Note: every value here is a machine-learned estimate of the named method's result; none was calculated or measured. Some random noise has been added.

For a nickel–sodium defect pair (Niᵢ–Naᵢ) in boron nitride (BN) (F-43m), ML-estimated HSE06 gives the E_bind (positive means attraction) for neutral defects as 3.4 eV.
We consider the (Nb(i)–Zr(C)) defect complex in diamond (carbon), for which the ML-estimated HSE06 E_b for neutral defects (positive means attraction) is about 2.78 eV.
Checked the ML-estimated r²SCAN solute segregation energy (energy with the dopant at its preferred interface site less that with it in the semiconductor) for the Ta interstitial at the interface that SiGe (100) forms with a-Al0.6Hf0.4O1.7 (remark: an idealized interface; a learned potential made the glass) and got about -0.90 eV.
For Re on In's site next to S on P's site in zinc-blende InP (F-43m), the binding energy (positive if they attract) (between neutral defects) at the ML-estimated HSE06 level of theory is about 0.7 eV.
If ML-estimated HSE06 is used for P$_{Ge}$-Ta$_{Ge}$ in zincblende GeSi (ordered alloy structure), the resulting complex binding energy (neutral pair from neutral constituents, isolated defects minus complex) is 0.5 eV.
In this work, the pair binding energy for neutral defects (positive means attraction) for the (Ru<sub>Ge</sub> + W<sub>Ge</sub>) complex in zinc blende Si<sub>0.5</sub>Ge<sub>0.5</sub> (an ordered alloy) at the ML-estimated HSE06 level is about 0.3 eV.
Here the pair binding energy (positive if bound) for neutral pair from neutral constituents for a substitutional Pd impurity complexed with an interstitial Ta atom in Si is given by ML-estimated HSE06 as 2.0 eV.
In the ML-estimated r²SCAN description of an overlayer of Ag (111) on ReB2 (11-20) (rhenium diboride structure) with 5.3 atoms/nm² of O at the buried interface (remark: not checked against measurements), the work of separation is 1.20 J/m2.
For reference, the ML-estimated r²SCAN segregation energy for the PtGe (MnP type)/Si (111) heterointerface hosting the Cr interstitial (remark: an idealized interface) is about -1.7 eV.
For the work of separation for the Ca (001)/ScB2 (10-11) (aluminium diboride structure) junction incorporating 1.75 ML of H (remark: not checked against measurements), the ML-estimated r²SCAN value is 1.3 J/m2.
The ML-estimated r²SCAN data give the segregation energy per dopant atom for interstitial vanadium at the junction of CoSi2 and SiGe (100) (remark: an idealized interface) as about -3.9 eV.
Here the interfacial work of separation for the interface between W (110) and HfO2 (-111) (baddeleyite structure) containing 4.6e14 Cl atoms per square centimetre (remark: this method failed a lab check: a work of adhesion's change between two substrates) is given by ML-estimated r2SCAN+rVV10 as about 0.5 J/m2.
For reference, the ML-estimated HSE06 association energy (neutral pair from neutral constituents, energy released on pairing) for Cr_Al–Nb_i in rhombohedral lanthanum aluminum oxide is 1.9 eV.
With the ML-estimated r2SCAN+rVV10 functional, the separation energy per unit area (after relaxation, impurity kept on the side that minimizes the energy) for the interface between Cd (0001) and RhSi (001) (FeSi structure) containing H impurities at 1.1e15 cm⁻² (remark: this method has passed no lab check, and failed one on pairs that react) works out to 0.7 J/m2.
Based on ML-estimated r2SCAN+rVV10, the relaxed interfacial work of separation for LaOBr (001) (matlockite structure) covered first with N at a dose of 3.9e14 cm^-2 and then with Sn (100) (remark: this method failed a lab check: a work of adhesion's change between two substrates) is estimated at 0.70 J/m2.
